Properties predicted by machine learning for materials that may not exist (not calculations):

LaAu₁₀Zn₂ [Fmmm] by ML-r2SCAN → mean atomic volume 18.6 Å3/atom